Estimates, from a fitted model

# ML-estimated thermal conductivity [W/(m K)]; ML-estimated bulk modulus [gigapascals]
CaGa2Sb2 | 3.47 50
HfNiSb | 11.0 131
Cu0.18Hf0.94Sn0.06Se2 | 1.20 64
KBi(SO4)2 | 1.50 38.9
SrMg(CO3)2 | 3.14 83
Ca6Si4Ag3Ga3O20 | 1.69 104
Ag4Fe3KO7 | 2.11 107
S6Ta2Zn | 3.50 43.1